Values estimated by a neural network for materials that may not exist (not simulated directly):

ML-DFT (r2SCAN) run on CuZr₅Ge₂ [P4̄3m] finished: predicted Eg = 0.00 eV